Throughout this document, values are a machine-learned model's estimates of what the named functional would produce, not calculations or measurements. Some random noise has been added.

Q: What is the ML-predicted r²SCAN best-site segregation energy (interface minus semiconductor interior) for the Pd interstitial where V3Ge meets Ge(110) (remark: an idealized interface)? A: about -1.9 eV.
In the ML-predicted r²SCAN description of W at an interstitial site at the interface of Gd (hcp) on Si(001) (remark: an idealized interface), the segregation energy per dopant atom is about -3.44 eV.
In the case of substitutional C in the interfacial region of ZrGe (FeB type)/SiGe(110) (remark: an idealized interface), the interface segregation energy (lowest-energy interface site minus semiconductor bulk site) from ML-predicted r²SCAN is -1.1 eV.
For a single Bi atom replacing Si placed at the Hf2Au-on-Si(110) interface (remark: an idealized interface), we find the ML-predicted r²SCAN segregation energy (best interface site versus semiconductor bulk, negative values favour pile-up) to be -1.80 eV.
Going by ML-predicted r²SCAN, the segregation energy (minimum dopant energy over interface sites minus its energy within the semiconductor) for the W_i defect at the Si(001) face beneath a layer of V3Ge (remark: an idealized interface) should be about -3.1 eV.
The table lists the ML-predicted r²SCAN interface segregation energy for interstitial vanadium at the Si(111) face beneath a layer of YRh (relaxed from COD 2310893) (remark: an idealized interface) as about -1.7 eV.
For one Zn atom in place of a host Si atom at the interface between BeAu and Si(001) (remark: an idealized interface), the segregation energy (dopant energy at the best interface site minus that inside the semiconductor) expected from ML-predicted r²SCAN is -1.7 eV.
For the segregation energy (negative when the best interface site is more stable than a site inside the semiconductor) for a single Bi atom replacing Si in the interfacial region of PdCu3/Si(110) (remark: an idealized interface), the ML-predicted r²SCAN value is -1.5 eV.
Question: For the Mo3Si (A15)/Si(111) interface with Au at an interstitial site (remark: an idealized interface), what is the best-site segregation energy (interface minus semiconductor interior) in ML-predicted r²SCAN? Answer: -1.6 eV.
